## Cu1 H1 K2 Mn2 S4 [#12], V(S) defect, in the growth that favours it most
ML-r2SCAN with HSE06 band edges results
remark: further charges may be stable
formation energy for E_F in the middle of the band gap: 2.4 eV

## K3 Lu1 O7 Si2 [#194], Lu(Si) defect, in the growth that favours it most
ML-r2SCAN with HSE06 band edges results
remark: further charges may be stable
formation energy for E_F in the middle of the band gap: 2.0 eV

## Ca1 Cs1 O4 P1 [#11], V(Cs) defect
an ML model of the study of a defect (r2SCAN, against HSE06's band edges, with one trapped carrier's self-interaction removed) results
remark: further charges may be stable
E_form (mid-gap Fermi level, growth conditions favoring the defect): -0.4 eV

## Ga1 Lu1 O3 [#194], Lu(i) defect, in the growth that favours it most
ML-r2SCAN with HSE06 band edges results
remark: further charges may be stable
formation energy for E_F in the middle of the band gap: 3.8 eV

## Ag1 F1 Hf1 S2 [#11], V(S) defect, in the growth that favours it most
ML-r2SCAN with HSE06 band edges results
remark: further charges may be stable
formation energy for E_F in the middle of the band gap: 2.0 eV

## ordered CdTe0.75Se0.25 [#25], P(Se) defect
an ML model of the study of a defect (r2SCAN+rVV10, against HSE06's band edges) results
remark: further charges may be stable
E_form (mid-gap Fermi level, growth conditions favoring the defect): 0.6 eV

## Ag1 Ga1 Se1 Te1 [#9], Pt(Se) defect, in the growth that favours it most
ML-r2SCAN with HSE06 band edges results
remark: further charges may be stable
formation energy for E_F in the middle of the band gap: 1.9 eV

## As1 O4 Sb1 [#11], S(As) defect, in the growth that favours it most
ML-r2SCAN+rVV10 with HSE06 band edges results
remark: further charges may be stable
formation energy for E_F in the middle of the band gap: 0.8 eV